Crystal; Space group; Case; Method; Remark; Result
cubic PtP2(100) contacted by orthorhombic Ru2Si(010); -; -; ML-r²SCAN+rVV10 with HSE06 band edges; this method failed a lab check; barrier height ΦBn 0.95 eV
YZn2FePd10Au2; P-6m2; -; ML-r2SCAN; -; incompressibility 158 GPa
In4Rh3CoPt4Mg4; P-43m, cubic; (110) slab; an ML model of the study of adsorption in HSE06+D4 (starting from r²SCAN's structures); -; HSE06-D4 adsorption energy of CH3 0.41 eV
ZnNa2SiO4; Pmn21, orthorhombic; (010) slab; ML-PBEsol; -; ionization energy 4.75 eV
amorphous Ge27As12Si13Se48; -; -; an ML model of a learned potential; -; mass density ρm 4.11 g/cm3
Fe9TbSi4; I4/mcm, tetragonal; pair of Fe_Si and Si_Fe antisite defects, charge: 0; ML-r2SCAN; -; swap energy ΔE_swap for two nearby atoms 0.73 eV
β-Ga1.25Al0.75O3–β-Al1.25In0.25Ga0.5O3 heterointerface grown on β-Lu2O3(010); -; -; an ML model of a dielectric-dependent hybrid with spin–orbit coupling; this method failed a lab check; ΔEv (β-Al0.75Ga1.25O3 relative to β-Al1.25In0.25Ga0.5O3) 0.18 eV
Mn2Ca2O2SeTe; C2, monoclinic; -; ML-r2SCAN; -; hole eff. mass 1.68 m0